Approximate values: calculated results with some random noise added.

The approximate HSE06 number for the binding energy of the complex for p-type limit, EF = Ev (isolated defects minus complex) of the (Al(Ge)–As(Ge)) defect complex in rutile germanium dioxide (P42/mnm, tetragonal) is 0.1 eV.
For the binding energy of the complex for n-type limit, EF = Ec (isolated defects minus complex) for the (Ta(Hf)–Zr(Hf)) defect complex in monoclinic hafnium oxide, the approximate HSE06 value is -0.3 eV.
Next is the (N(P)–H(i)) defect complex in InP (indium phosphide), where approximate HSE06 puts the binding energy of the complex for N(P)[0] + H(i)[1+] + e⁻ ⇌ (N(P)–H(i))[0] (isolated defects minus complex) at 1.3 eV.
For the (Sc(Hf)–W(Hf)) defect complex in ordered Hf0.5Zr0.5O2 (Pc, monoclinic, an ordered alloy) (remark: some electrons of Sc_Hf–W_Hf(-4) may be the host's own; some electrons of W_Hf(-3) may be the host's own), we find the approximate HSE06 binding energy of the complex for Sc(Hf)[1-] + W(Hf)[3-] ⇌ (Sc(Hf)–W(Hf))[4-] (isolated defects minus complex) to be -0.56 eV.
